ML estimates for real and hypothetical materials (not first-principles results)

We ran ML-r2SCAN+rVV10 on the tantalum(110)/WC-terminated ζ-Fe2N-type ditungsten carbide (110) interface (remark: this method failed a lab check) and found that its reversible work per unit area to separate the interface into two free surfaces is 5.22 J/m2.

When Pt(111) on CaO(001) (rock salt structure) is calculated with ML-r2SCAN+rVV10 (remark: this method failed a lab check), the reversible work per unit area to separate the interface into two free surfaces is 1.17 J/m2.

We ran ML-r2SCAN+rVV10 on the lanthanum(001)/B-terminated aluminium diboride-type zirconium diboride (0001) interface (remark: this method failed a lab check) and found that its reversible work per unit area to separate the interface into two free surfaces is 4.62 J/m2.

When the iron(110)/B-terminated aluminium diboride-type niobium diboride (0001) interface is calculated with ML-r2SCAN+rVV10 (remark: this method failed a lab check), the reversible work per unit area to separate the interface into two free surfaces is 4.89 J/m2.